SrSeO4 [I41/a], interstitial H by ML-r²SCAN with HSE06 band edges (remark: further charges may be stable) -> E(1+/0) - E_VBM 3.52 eV
Cu2ScAlO4 [P312], N_O center by ML-r²SCAN+rVV10 with HSE06 band edges (remark: further charges may be stable) -> E(1+/0) - E_VBM 0.08 eV
ScGa3O6 [P-1], Mn_Sc center by ML-r²SCAN with HSE06 band edges (remark: further charges may be stable) -> E(1+/0) - E_VBM 2.28 eV
Sb2O3 [P-421c], H_i center by ML-HSE06 hybrid DFT (remark: further charges may be stable) -> E(1+/0) - E_VBM 2.69 eV
MgFe2O4 [P2/c], interstitial H by ML-HSE06 hybrid DFT (remark: further charges may be stable) -> E(1+/0) - E_VBM 2.87 eV
BiGaN2 [Pmc21], V_N center by ML-HSE06 hybrid DFT (remark: further charges may be stable) -> E(1+/0) - E_VBM 1.29 eV
Sr3Sn2P4 [P21/c], V_P center by ML-r²SCAN+rVV10 with HSE06 band edges (remark: further charges may be stable) -> E(1+/0) - E_VBM 1.38 eV
HfS2 [R-3m], F_S center by ML-r²SCAN+rVV10 with HSE06 band edges (remark: further charges may be stable) -> E(1+/0) - E_VBM 1.78 eV